Approximate values from a learned model for known or invented materials (not calculations)

P63/mmc C(0001) on F-43m GaSb(100)
functional: ML-r²SCAN+rVV10
remark: this method failed a lab check
W_sep: 0.26 J m⁻²

tetragonal SnO2 (101)/anti-Ruddlesden–Popper Ca4Bi2O (001) junction
functional: ML-r²SCAN+rVV10
remark: this method failed a lab check
W_sep: 1.53 J m⁻²

hexagonal C (0001)/orthorhombic MgTe2O5 (010) junction
functional: ML-r²SCAN+rVV10
remark: this method failed a lab check
W_sep: 0.27 J m⁻²

P-3m1 SrMg2Bi2(0001) on F-43m SiGe(110)
functional: ML-r²SCAN+rVV10
remark: this method failed a lab check
W_sep: 1.02 J m⁻²

monoclinic Lu2WO6 (001)/tetragonal CuGaS2 (110) junction
functional: ML-r²SCAN+rVV10
remark: this method failed a lab check
W_sep: 1.15 J m⁻²

hexagonal InGaO3 (0001)/monoclinic ScAl3N4 (010) [wurtzite (11-20)] junction
functional: ML-r²SCAN+rVV10
remark: this method failed a lab check
W_sep: 2.37 J m⁻²

tetragonal Sn (101)/tetragonal CuInS2 (110) junction
functional: ML-r²SCAN+rVV10
remark: this method failed a lab check
W_sep: 0.73 J m⁻²

tetragonal CoSn2 (101)/rhombohedral Ni3C (01-12) junction
functional: ML-r²SCAN+rVV10
remark: this method failed a lab check
W_sep: 3.12 J m⁻²

fcc Pt (110)/cubic InP (110) junction
functional: ML-r²SCAN+rVV10
remark: this method failed a lab check
W_sep: 3.27 J m⁻²

Fd-3m HfW2(110) on Pmn21 AgCd2GaS4(100)
functional: ML-r²SCAN+rVV10
remark: this method failed a lab check
W_sep: 2.97 J m⁻²

cubic CaF2 (110)/trigonal PtS2 (0001) junction
functional: ML-r²SCAN+rVV10
remark: this method failed a lab check
W_sep: 0.32 J m⁻²

Im-3m Fe(110) on Fd-3m ZnGa2O4(110)
functional: ML-r²SCAN+rVV10
remark: this method failed a lab check
W_sep: 2.08 J m⁻²

GaSe (0001) [P63/mmc]/rhombohedral KErTe2 (10-14) junction
functional: ML-r²SCAN+rVV10
remark: this method failed a lab check
W_sep: 0.24 J m⁻²

cubic BaS (100)/cubic AlAs (100) junction
functional: ML-r²SCAN+rVV10
remark: this method failed a lab check
W_sep: 0.85 J m⁻²

cubic ZrN (100)/TiO2 (101) [P42/mnm] junction, fit 2
functional: ML-r²SCAN+rVV10
remark: this method failed a lab check
W_sep: 1.82 J m⁻²

hexagonal AlN (10-10)/tetragonal BaWO4 (001) junction
functional: ML-r²SCAN+rVV10
remark: this method failed a lab check
W_sep: 1.60 J m⁻²